Estimates, from a fitted model

Columns: ML-estimated highest phonon frequency [cm-1]; ML-estimated fusion temperature [K]
Ba₃S₄ 372, 1500
NiNb2S4 411, 1500
Ni₃Si₂Te₆ 443, 970
Li0.24Na3.76GeO4 808, 1200
Fe₄Mg₂S₁₁Ta₂ 413, 1400
ISe₄Tl₃ 196, 720
Cd₃I₂Te₂ (C2/c) 176, 930
Mg2VO3(PO4) 1206, 1400
Au₄Ca₂F₁₉Na₃ 587, 760
ClF₅PdSn₂ 549, 650
Cs₄Fe₃GdO₈ 697, 1500
Cs4ZnP2 390, 900
NaFeP 377, 1300
Cd₀.₀₇₅Zn₀.₉₂₅S 334, 1800
CoSe₄Tb 262, 1300
BaCoNiO₅Y 715, 1800